| compound | functional | contact potential V_c [eV] |
|---|---|---|
| Cmcm BaPd(010) on Pm-3m YZn(110) | ML-r2SCAN+rVV10 | -1.64 |
| P-6m2 LiPd(10-10)/Pmmn Cu3Ge(100) | ML-r2SCAN+rVV10 | -0.34 |
| P42/mnm IrO2(100)/Pnma Cr3C2(001) | ML-r2SCAN+rVV10 | 1.41 |
| Fd-3m LaNi2(111)/Fm-3m Cu(100) | ML-r2SCAN+rVV10 | -1.35 |
| Pm-3m BaMoO3(111) on Im-3m W(111), fit 3 | ML-r2SCAN+rVV10 | -0.28 |
| Pm-3m PrMg(110)/I41/amd YSi2(103) | ML-r2SCAN+rVV10 | -0.85 |
| I41/amd Sn(100) on Im-3m W(110), fit 3 | ML-r2SCAN+rVV10 | -0.86 |
| Fm-3m La(111)/Fm-3m ScSb(100) | ML-r2SCAN+rVV10 | -0.92 |
| Fd-3m LaNi2(100)/Fm-3m Al(100) | ML-r2SCAN+rVV10 | -1.01 |
| P-6m2 NbN(10-10)/Cmcm CaTi2O4(001) | ML-r2SCAN+rVV10 | 2.73 |
| Fd-3m LuRh2(110) on C2/m CoGe(001), fit 3 | ML-r2SCAN+rVV10 | 0.00 |
| I4/mcm W5Si3(110) on Fm-3m TaN(100) | ML-r2SCAN+rVV10 | 1.63 |